# A fitted model's guesses for real and hypothetical materials

With ML-r2SCAN+rVV10, we obtain for bilayer Hf5Se2Te4 (remark: this method failed a lab check) a work of separation of 0.404 J/m².
Calculations on bilayer MgMoTeO6 with ML-r2SCAN+rVV10 (remark: this method failed a lab check) yield a work of separation of 0.513 J/m².